Surrogate-model predictions

Formula & Space group & System & Theory & Remark & Result \\
\hline
4H-SiC & P63mc & F on C's site next to N on Si's site & estimated HSE06 & shallow levels aren't counted & (2+/+) thermodynamic transition level below the conduction band edge 1.51 eV \\
diamond cubic Si & Fd-3m & Bi on Si's site next to interstitial Cu & ML-HSE06 & shallow levels aren't counted & (2+/+) thermodynamic transition level above the valence band edge 0.62 eV \\
monoclinic HfO2 & P21/c & Hf on O's site next to a vacancy of O & estimated HSE06 & - & binding energy E_b ((Hf_O–v_O)²⁺ from Hf_O⁺ + v_O⁺, energy cost of separating the pair) 1.66 eV \\
wurtzite GaN & P6₃mc, hexagonal & pair made of a potassium atom occupying a gallium lattice site and an yttrium atom occupying a gallium lattice site & ML-estimated HSE06 & shallow levels aren't counted & (+/0) thermodynamic transition level above the valence band edge 0.33 eV \\
zinc-blende GaAs & F-43m & Ag on Ga's site next to Cu on Ga's site & estimated HSE06 & - & binding energy E_b ((Ag_Ga–Cu_Ga)²⁻ from Ag_Ga⁻ + Cu_Ga⁻, energy cost of separating the pair) 0.06 eV \\